Surrogate-model predictions

ML-r2SCAN+rVV10 predicts that Fd-3m YRh2(111) on R-3m RbTmS2(0001) (remark: this method failed a lab check: work of separation) has a W_sep of 0.42 J m-2.

ML-r2SCAN+rVV10 predicts that triclinic Te₃SeO₈ (001) covered by monoclinic ZnV₂O₆ (101̄) has a W_sep of 0.41 J m-2.

ML-r2SCAN+rVV10 predicts that Cmcm Pd3Te2(010) on Pm-3m KMgH3(100) (remark: this method failed a lab check: work of separation) has a W_sep of 0.82 J m-2.

ML-r2SCAN+rVV10 predicts that rhombohedral PtTe (0001) covered by orthorhombic Zr₃AlN (001) has a W_sep of 1.89 J m-2.

ML-r2SCAN+rVV10 predicts that cubic NbC (100) covered by hexagonal Co (101̄1) has a W_sep of 3.27 J m-2.

ML-r2SCAN+rVV10 predicts that Im-3m V(110) on Ia-3d Y3Al5O12(110) (remark: this method failed a lab check: work of separation) has a W_sep of 2.37 J m-2.

ML-r2SCAN+rVV10 predicts that Al (111) on a Nb₂O₅ (100) (B-type pentoxide structure) substrate (remark: this method failed a lab check: a work of adhesion's change between two substrates) has a W_sep of 1.2 J m-2.

ML-r2SCAN+rVV10 gives cubic Ni (111) covered by TiSi₂ (021) [Cmcm] a W_sep of 3.85 J m-2.

ML-r2SCAN+rVV10 predicts that cubic ZrO₂ (111) covered by tetragonal HgI₂ (001) has a W_sep of 0.26 J m-2.

ML-r2SCAN+rVV10 predicts that cubic CsPbCl₃ (100) covered by hexagonal CuAlO₂ (101̄0) has a W_sep of 0.54 J m-2.

ML-r2SCAN+rVV10 predicts that cubic Ti₃AlN (100) covered by hexagonal Ti₂AlN (0001) has a W_sep of 3.79 J m-2.

ML-r2SCAN+rVV10 gives cubic YSe (100) covered by hexagonal Lu (101̄0) a W_sep of 1.55 J m-2.